| compound | space group | case | theory | remark | result |
|---|---|---|---|---|---|
| Sr$_{5}$Ge$_{2}$PdO$_{10}$ | C2/c, monoclinic | - | ML-DFT-r2SCAN | - | static dielectric constant 13 |
| CuZn$_{2}$GaTe$_{4}$ | I$\bar{4}$2m, tetragonal | vanadium substitutional on gallium | an ML model of the study of a defect (r2SCAN, against HSE06's band edges) | further charges may be stable | defect's formation energy in mid-gap, under the growth that favours it 0.8 eV |
| SnS$_{2}$ (stannic sulfide) | P$\bar{3}$m1, trigonal | carbon substitutional on tin (C$_\text{Sn}$), growth conditions giving the lowest defect formation energy | ML-r2SCAN+rVV10 with HSE06 band edges | further charges may be stable | formation energy with Fermi level in mid gap 2.3 eV |
| TaMnZn4Ir4Rh4 | I4/mmm | - | ML-r2SCAN, quasi-harmonic to first order | - | mean linear thermal expansion at 300 K by r2SCAN 9 10⁻⁶/K |
| Mo$_{2}$Mn$_{3}$Si | P6$_{3}$/mmc, hexagonal | (11$\bar{2}$0) slab | ML-RPBE | - | adsorption energy of H by RPBE -0.7 eV |
| TiTeO$_{4}$ | Pnna, orthorhombic | - | ML-DFT-HSE06 | - | estimated band gap 3.8 eV |
| Mo$_{3}$BeB$_{4}$Pd | Amm2, orthorhombic | (120) slab | ML-DFT-r2SCAN | - | work function 4.8 eV |
| amorphous Lu0.8Zr0.2O1.6 on 4H-SiC | - | - | ML-r2SCAN with hybrid band edges | a learned potential made the glass; this method failed a lab check | electron barrier 0.2 eV |